1. AuIn2 on an AlN(000-1) substrate: ML-r²SCAN with HSE06 band edges (remark: this method failed a lab check) n-type Schottky barrier 3.39 eV